ML-r2SCAN+rVV10 predicts that Au(110)/ML PdS<sub>2</sub> has an unrelaxed separation energy per unit area of 0.85 J m-2. ML-r2SCAN+rVV10 gives monolayer MoSe2 on RuO2(110) an unrelaxed separation energy per unit area of 0.42 J m-2. ML-r2SCAN+rVV10 gives Ni(111)/ML MoSi<sub>2</sub>N<sub>4</sub> an unrelaxed separation energy per unit area of 0.52 J m-2. ML-r2SCAN+rVV10 predicts that Sc(0001)/ML WSi<sub>2</sub>N<sub>4</sub> has an unrelaxed separation energy per unit area of 0.76 J m-2. ML-r2SCAN+rVV10 gives VTe<sub>2</sub>/ML HfSe<sub>2</sub> an unrelaxed separation energy per unit area of 0.27 J m-2. ML-r2SCAN+rVV10 gives monolayer MoTe2 on Sb(01-12) an unrelaxed separation energy per unit area of 0.37 J m-2. ML-r2SCAN+rVV10 predicts that AuAl<sub>2</sub>(111)/ML GeS has an unrelaxed separation energy per unit area of 1.24 J m-2. ML-r2SCAN+rVV10 gives monolayer h-BN on VSe2 an unrelaxed separation energy per unit area of 0.28 J m-2. ML-r2SCAN+rVV10 gives Ru(10-11)/ML PtS<sub>2</sub> an unrelaxed separation energy per unit area of 2.52 J m-2. ML-r2SCAN+rVV10 gives NiTe<sub>2</sub>/ML MoSSe (S side down) an unrelaxed separation energy per unit area of 0.30 J m-2. ML-r2SCAN+rVV10 gives Ru(10-10)/ML ZrNCl an unrelaxed separation energy per unit area of 0.59 J m-2. ML-r2SCAN+rVV10 predicts that monolayer MoSSe (Se side down) on Cu3Au(111) has an unrelaxed separation energy per unit area of 0.75 J m-2. ML-r2SCAN+rVV10 predicts that ZrSiTe/ML SnS<sub>2</sub> has an unrelaxed separation energy per unit area of 0.23 J m-2. ML-r2SCAN+rVV10 gives monolayer HfS2 on Au(100) an unrelaxed separation energy per unit area of 0.63 J m-2. ML-r2SCAN+rVV10 gives PdTe<sub>2</sub>/ML PtSe<sub>2</sub> an unrelaxed separation energy per unit area of 0.31 J m-2. ML-r2SCAN+rVV10 predicts that Cd(0001)/ML phosphorene has an unrelaxed separation energy per unit area of 0.54 J m-2. ML-r2SCAN+rVV10 gives monolayer MoTe2 on Mo(110) an unrelaxed separation energy per unit area of 1.59 J m-2. ML-r2SCAN+rVV10 predicts that Tl(10-10)/ML GaS has an unrelaxed separation energy per unit area of 0.29 J m-2. ML-r2SCAN+rVV10 predicts that monolayer GaTe on Cd(0001) has an unrelaxed separation energy per unit area of 0.35 J m-2. ML-r2SCAN+rVV10 predicts that monolayer TiS3 on Ni(111) has an unrelaxed separation energy per unit area of 2.31 J m-2. ML-r2SCAN+rVV10 gives Zn(10-10)/ML PtSe<sub>2</sub> an unrelaxed separation energy per unit area of 0.50 J m-2. ML-r2SCAN+rVV10 gives HfSiS/ML MoTe<sub>2</sub> an unrelaxed separation energy per unit area of 0.32 J m-2. ML-r2SCAN+rVV10 gives monolayer SnS2 on Hf(0001) an unrelaxed separation energy per unit area of 8.51 J m-2. ML-r2SCAN+rVV10 predicts that PtTe/ML InSe has an unrelaxed separation energy per unit area of 0.31 J m-2.